formula, symmetry, case, method, remark, result
Pm-3m LaPd3(100) on P-4m2 CdZnTe2(001) [zincblende (100)], -, -, ML-r2SCAN+rVV10, this method failed a lab check, work per unit area to separate the interface into two free surfaces 1.80 J m⁻²
"a-Si–Al–Sr–La–O–N (25.7 at.% Si, 5.8 at.% Al, 2.9 at.% Sr, 1.8 at.% La, 60 at.% O and 3.8 at.% N)", -, -, ML-r²SCAN, a learned potential made the glass, formation energy -2.90 eV/atom
Hf₂Zr₈Sc₃Cu₄Ag₃Pt₆, "P-3m1, #164", -, ML-r²SCAN, -, ωp 2.37 eV
"Ba₃SnO(111) contact on InGaN₂(010) [wurtzite (10-10)], fit 2", -, -, ML-r2SCAN+rVV10 with HSE06 band edges, this method failed a lab check, Schottky barrier to the conduction band 0.15 eV
Ti₂SiTe₂, "P6₃/mmc, #194", (0001) slab, ML-RPBE, -, C adsorption energy (RPBE) 4.38 eV
KLaS₂(0001) with a ZrIr₃(111) overlayer, -, -, ML-r2SCAN+rVV10, this method failed a lab check, work per unit area to separate the interface into two free surfaces 0.39 J m⁻²
Ho3Ga2Bi3S12, Cm, -, ML-r2SCAN+rVV10, -, electron effective mass 0.78 m0
Sr₃NiV₁₂O₃₂, "Cmc2₁, #36", -, ML-r2SCAN+U+rVV10, without LO-TO splitting, highest Γ-point phonon frequency 1022 cm^-1
LaHfAsO₆, "P312, #149", -, ML-r2SCAN+rVV10, -, electron effective mass 0.74 m0
CaFePN, C2, -, ML-r²SCAN, -, ωp 1.06 eV
TaB₂(10-12) contact on Ho₂O₃(110), -, -, ML-r2SCAN+rVV10 with HSE06 band edges, this method failed a lab check; 4f levels left out, Schottky barrier to the conduction band 1.44 eV
amorphous Hf63Se33Ta4 oxynitride with 50% N, -, -, ML-r2SCAN+rVV10, a learned potential made the glass, formation energy -2.19 eV/atom